Ca2NiCoSi4O12 (space group C2)
functional: ML-r²SCAN+U
distance to the next conduction band of its spin: 0.1 eV

GeLaSr (space group Imm2, #44)
functional: ML-r²SCAN
estimated band gap with spin-orbit coupling: 0.0 eV